Output of a DFT surrogate for materials that may not exist (not first-principles results).

AlxGa1−xP (x = 0.25)/Al0.0625Ga0.9375As0.25P0.75, (110) orientation, at the in-plane lattice constant of GaAs0.125P0.875 was studied in ML-HSE06 + spin-orbit coupling (remark: this method failed a lab check), where its electron barrier from Al0.25Ga0.75P into Al0.0625Ga0.9375As0.25P0.75 equals 0.08 eV.
Within ML-HSE06 + spin-orbit coupling, In0.625Al0.0625Ga0.3125P/In0.6875Ga0.3125As0.5625P0.4375, (110) orientation, at the in-plane lattice constant of InP (remark: this method failed a lab check) is found to have an electron barrier from In0.625Al0.0625Ga0.3125P into In0.6875Ga0.3125As0.5625P0.4375 of -0.22 eV.
GaAs1−xSbx (x = 0.875)/gallium arsenide, (001) orientation, at the in-plane lattice constant of GaAs was studied in ML-HSE06 + spin-orbit coupling (remark: this method failed a lab check), where its electron barrier from GaAs0.125Sb0.875 into GaAs equals -0.17 eV.
gallium arsenide/AlP1−xSbx (x = 0.625), (001) orientation, at the in-plane lattice constant of GaAs was studied in ML-HSE06 + spin-orbit coupling (remark: this method failed a lab check), where its electron barrier from GaAs into AlP0.375Sb0.625 equals -0.06 eV.
AlxGa1−xSb (x = 0.5)/In0.5Al0.25Ga0.25As0.5625Sb0.4375, (001) orientation, at the in-plane lattice constant of AlSb was studied in ML-HSE06 + spin-orbit coupling (remark: this method failed a lab check), where its electron barrier from Al0.5Ga0.5Sb into In0.5Al0.25Ga0.25As0.5625Sb0.4375 equals -0.74 eV.
Al0.625Ga0.375As0.9375P0.0625/Al0.375Ga0.625P0.6875Sb0.3125, (001) orientation, at the in-plane lattice constant of Si0.25Ge0.75 was studied in ML-HSE06 + spin-orbit coupling (remark: this method failed a lab check), where its electron barrier from Al0.625Ga0.375As0.9375P0.0625 into Al0.375Ga0.625P0.6875Sb0.3125 equals -0.03 eV.
Within ML-HSE06 + spin-orbit coupling, gallium arsenide/In0.3125Al0.5Ga0.1875As0.25P0.75, (001) orientation, at the in-plane lattice constant of GaAs (remark: this method failed a lab check) is found to have an electron barrier from GaAs into In0.3125Al0.5Ga0.1875As0.25P0.75 of 0.16 eV.
Within ML-HSE06 + spin-orbit coupling, In0.125Ga0.875As0.9375P0.0625/In0.4375Ga0.5625As0.8125P0.1875, (001) orientation, at the in-plane lattice constant of Si (remark: this method failed a lab check) is found to have an electron barrier from In0.125Ga0.875As0.9375P0.0625 into In0.4375Ga0.5625As0.8125P0.1875 of -0.14 eV.
Within ML-HSE06 + spin-orbit coupling, Si1−xGex (x = 0.4375)/Al0.25Ga0.75As0.8125Sb0.1875, (110) orientation, at the in-plane lattice constant of Si0.125Ge0.875 (remark: this method failed a lab check) is found to have an electron barrier from Si0.5625Ge0.4375 into Al0.25Ga0.75As0.8125Sb0.1875 of 0.31 eV.
In0.25Al0.375Ga0.375As/AlAs on InP(001) was studied in ML-HSE06 + spin-orbit coupling (remark: this method failed a lab check), where its electron barrier from In0.25Al0.375Ga0.375As into AlAs equals 0.16 eV.
Within ML-HSE06 + spin-orbit coupling, Zn0.75Cd0.25S0.1875Se0.125Te0.6875/Zn0.75Cd0.25S0.625Se0.375, (001) orientation, at the in-plane lattice constant of GaAs (remark: this method failed a lab check) is found to have an electron barrier from Zn0.75Cd0.25S0.1875Se0.125Te0.6875 into Zn0.75Cd0.25S0.625Se0.375 of -0.31 eV.
AlxGa1−xN (x = 0.1875)/InxAl1−xN (x = 0.375), (0001) orientation, at the in-plane lattice constant of Al0.1875Ga0.8125N was studied in ML-HSE06 + spin-orbit coupling (remark: this method failed a lab check), where its electron barrier from Al0.1875Ga0.8125N into In0.375Al0.625N equals -0.64 eV.